ML-r2SCAN on a learned potential's paths predicts that Mn migration by the vacancy mechanism in Mn2GeSiS4 (Pc) (charge: 1, path: the easiest) has a migration energy barrier of 0.81 eV.

ML-r2SCAN+rVV10 with HSE06 band edges gives perovskite LaLuO3(100) covered by tetragonal ZnSiAs2(101), fit 2 an Ev(ZnSiAs2) - Ev(LaLuO3) of 2.57 eV.

ML-r2SCAN predicts that the (11-26) face of Sc3N (R-3c) has a work function of 3.11 eV.

ML-r2SCAN predicts that Ti4NiPd (I422) has a formation energy per atom of -0.31 eV/atom.

ML-r2SCAN+rVV10 with HSE06 band edges predicts that Pb(111)/pseudobrookite-structured Ta3N5(110) has an n-type SBH of 0.28 eV.

ML-r2SCAN predicts that SnV4Te4Se4 (R3m) has an estimated band gap of 0.00 eV.

ML-r2SCAN+rVV10 with HSE06 band edges predicts that hexagonal HfB2(10-11) on an orthorhombic ZnSiN2(010) substrate (remark: this method failed a lab check) has an n-type SBH of 2.04 eV.

ML-r2SCAN+rVV10 gives a dilute Ba solute in Sb (R-3m) a solution energy relative to the elemental solute of -1.12 eV.

ML-r2SCAN, quasi-harmonic to first order predicts that ZrPb2O4 (P42/mbc) has a r²SCAN orientation-averaged coefficient of linear thermal expansion at 300 K of 5.2 ppm/K.

an ML model of a dielectric-dependent hybrid with spin–orbit coupling predicts that the CaHfO3/SrSnO3 interface, strained to KNbO3 (001) (remark: this method failed a lab check) has an Ec(SrSnO3) - Ec(CaHfO3) of -2.50 eV.

ML-r2SCAN gives AlHf7Ba28N29 (P-1) a static εr of 24.7.

ML-r2SCAN+rVV10 with HSE06 band edges predicts that tetragonal BaMoO4(001) covered by cubic SrF2(111) has an Ev(SrF2) - Ev(BaMoO4) of -1.58 eV.

ML-r2SCAN predicts that BaCr5Se8 (C2/m) has a B0 of 57 GPa.

ML-r2SCAN gives Fe3Mn2As4 (C2/m) a B0 of 68 GPa.

ML-r2SCAN predicts that NiScZrMg6 (P2/m) has a plasma frequency of 3.11 eV.

ML-r2SCAN+rVV10 gives the cubic Co2MnSi(211)/orthorhombic GeSe(100) interface (remark: this method failed a lab check) an ideal work of separation (W_sep) of 1.98 J m-2.